## P42/mnm TaO2(110) on Pbcn MgNb2O6(100)
ML-r2SCAN+rVV10 with HSE06 band edges results
remark: this method failed a lab check
Schottky barrier to the conduction band: 0.81 eV

## Pm-3m PrB6(111) on P-43m Cu3NbSe4(110), fit 2
ML-r2SCAN+rVV10 with HSE06 band edges results
remark: this method failed a lab check; 4f levels left out
Schottky barrier to the conduction band: 0.81 eV

## triclinic C13H13N4O7P (100) surface (space group P-1), from the bulk band edges
ML-r2SCAN results
ionization potential: 5.97 eV

## hexagonal WOsCN (space group P63/mmc)
ML-r2SCAN results
predicted bandgap energy: 0.00 eV

## Sn (space group I41/amd), dilute In solute
ML-r2SCAN results
E_sol relative to the pure solute element: 0.16 eV

## monoclinic Tm4ZrN5 (space group C2/m)
ML-HSE06 results
remark: 4f levels left out
predicted bandgap energy: 0.00 eV

## tetragonal InBi(001) on a cubic GeTe(110) substrate
ML-r2SCAN+rVV10 results
remark: this method failed a lab check
work of separation (WoS): 0.39 J/m²

## wurtzite-kesterite Ag2ZnSnS4 (010) surface
ML-r2SCAN results
energy of hydrogen adsorption with the regularized-restored SCAN (r²SCAN) functional: 0.69 eV

## NaAsF6 (space group R-3), interstitial F
ML-DD-RSH-CAM results
remark: further charges may be stable
acceptor ionization energy (0/-1): 6.91 eV

## In0.5625Al0.4375As/AlAs0.75P0.25 heterojunction (substrate: In0.125Ga0.875As(110))
ML-HSE06 with spin–orbit coupling results
remark: this method failed a lab check
barrier height for electrons going from In0.5625Al0.4375As to AlAs0.75P0.25: 0.07 eV

## monoclinic In4SiO8 (space group C2/m)
ML-HSE06 results
ΔHf: -1.78 eV atom⁻¹

## cubic Rh2ReSc (110) surface (space group Fm-3m)
an ML model of the study of adsorption in HSE06+D4 (starting from r2SCAN+rVV10's structures) results
adsorption energy of sulfur from HSE06 with the D4 dispersion correction: -3.16 eV

## monoclinic Cs2SiSe4 (space group C2/m)
ML-r2SCAN and r2SCAN+rVV10 results
ion-clamped dielectric constant: 4.09

## Ta(La) alloy at 800 K
ML-r2SCAN results
ΔG_seg (bulk → GB): -1.31 eV

## hexagonal Ba5Sb5Mg (space group P-6m2), neutral Sb vacancy defect, Sb-rich limit
ML-r2SCAN results
formation energy: 1.10 eV

## V9Ru3F4 (space group P4mm)
ML-r2SCAN results
ΔHf: -1.04 eV atom⁻¹